Approximate values from a learned model for possibly hypothetical materials (not calculations).

* AlBe2P4Ta (Pmn21, No. 31), temp. 300 K: ML-r2SCAN lattice thermal conductivity without isotope scattering 33 W m⁻¹ K⁻¹
* CoGeLiTi (Pmn21, No. 31), temperature: 300: ML-r2SCAN isotopically pure average lattice thermal conductivity at 300 K (r2SCAN, BTE) 18 W m⁻¹ K⁻¹
* Ca4TiSnO8 (P-1), temperature: 300: ML-r2SCAN isotopically pure average lattice thermal conductivity at 300 K (r2SCAN, BTE) 4 W m⁻¹ K⁻¹
* CaS4Zn3 (I-42m, No. 121): ML-r²SCAN+rVV10 isotopically pure average lattice thermal conductivity at 300 K (r2SCAN, BTE) 5 W m⁻¹ K⁻¹
* Gd3LaO7 (P-6, No. 174), temp. 300 K: ML-r2SCAN lattice thermal conductivity without isotope scattering 3 W m⁻¹ K⁻¹
* As2O7SrZn (P21/c, No. 14): ML-r2SCAN isotopically pure average lattice thermal conductivity at 300 K (r2SCAN, BTE) 2.2 W m⁻¹ K⁻¹
* Br3SbSr3 (Pm-3m, No. 221), temp. 300 K: ML-r²SCAN+rVV10 lattice thermal conductivity without isotope scattering 1.7 W m⁻¹ K⁻¹
* Lu6Te15Y4 (C2/m, No. 12), temperature: 300: ML-r2SCAN isotopically pure average lattice thermal conductivity at 300 K (r2SCAN, BTE) 2.2 W m⁻¹ K⁻¹
* Al3As7Ca3In9Sb7 (P-1, No. 2), temp. 300 K: ML-r²SCAN+rVV10 lattice thermal conductivity without isotope scattering 1.4 W m⁻¹ K⁻¹
* La3MnAlS7 (P63), at 300 K: ML-r2SCAN lattice thermal conductivity without isotope scattering 1.8 W m⁻¹ K⁻¹
* Gd2Mo2O9 (P21/c, No. 14), temp. 300 K: ML-r2SCAN lattice thermal conductivity without isotope scattering 1.6 W m⁻¹ K⁻¹
* Ce2Cs2S6Sn (Cm, No. 8), temp. 300 K: ML-r²SCAN+rVV10 lattice thermal conductivity without isotope scattering 1.0 W m⁻¹ K⁻¹
* Mg2O4Pb (Pbam, No. 55): ML-r2SCAN isotopically pure average lattice thermal conductivity at 300 K (r2SCAN, BTE) 6 W m⁻¹ K⁻¹
* Cd2S3Zn (Cc, No. 9), temp. 300 K: ML-r²SCAN+rVV10 lattice thermal conductivity without isotope scattering 8 W m⁻¹ K⁻¹
* CsAgYCl5 (C2/c), temperature: 300: ML-r²SCAN+D4 isotopically pure average lattice thermal conductivity at 300 K (r2SCAN, BTE) 0.4 W m⁻¹ K⁻¹
* Au4Dy2Ge2MoO13 (R3, No. 146), temp. 300 K: ML-r²SCAN+U lattice thermal conductivity without isotope scattering 1.6 W m⁻¹ K⁻¹